We used a machine-learned model to estimate what the named method would give for every value below; these are not calculations or measurements. Some random noise has been added.

The ML-r2SCAN+rVV10 prediction for the relaxed work of adhesion of Sr(111)/Ta-terminated Ta2N(10-11) with an amount of Ti equivalent to 1.43 ML between film and substrate (remark: this method has passed no lab check, and failed one on pairs that react) is about 1.8 J/m².
For the interfacial work of separation for Cu(111)/LiTaO3(10-10) with 6.4 B atoms per square nanometre between film and substrate (remark: this method failed a lab check: a work of adhesion's change between two substrates), the ML-r2SCAN+rVV10 value is 1.6 J/m².
The ML-DFT-r2SCAN data give the separation energy per unit area (after relaxation, impurity kept on the side that minimizes the energy) for Ir(111) in contact with RuB2(110) across an interface containing an amount of B equivalent to 1/3 ML (remark: not checked against measurements) as 3.1 J/m².
ML-r2SCAN+rVV10 | Au(111) on Re-terminated ReB2(0001) with 2.0 Cl atoms per square nanometre where the two meet (remark: this method has passed no lab check, and failed one on pairs that react) | interfacial work of separation (both surfaces relaxed, impurity retained by the one that binds it more strongly) | 1.9 J/m²
Within the ML-DFT-r2SCAN approximation, the relaxed adhesion energy (work per area to split the interface, minimized over which surface keeps the impurity) for the interface between Au(111) and LaGaO3(010) containing 10.8 F atoms per square nanometre (remark: not checked against measurements) takes the value 1.0 J/m².
